La6ZrTi4O19 (F222), (100) surface
functional: ML-r2SCAN meta-GGA
ionization potential (IP): 5.76 eV

BaSc2S4(170) (Cmcm)
functional: ML-r2SCAN meta-GGA
γ_surf: 0.57 J/m2